Approximate values from a learned model for possibly hypothetical materials (not simulated directly)

| compound | functional | remark | E-modulus [GPa] |
|---|---|---|---|
| glassy 26.6Ga<sub>2</sub>O<sub>3</sub>–44.3GeO<sub>2</sub>–19SiO<sub>2</sub>–10.1ZnO (mol%) | ML-r2SCAN+rVV10 | a learned potential made the glass | 77 |
| glassy Sb<sub>36</sub>Hf<sub>22</sub>Te<sub>42</sub> | ML-r2SCAN+rVV10 | a learned potential made the glass | 33.6 |
| glassy C<sub>42</sub>H<sub>58</sub> (ρ = 2.652 g/cm³) | ML-r2SCAN+rVV10 | a learned potential made the glass | 466 |
| amorphous Ga31Si30Ge15Se24 | ML-r2SCAN+rVV10 | a learned potential made the glass | 77 |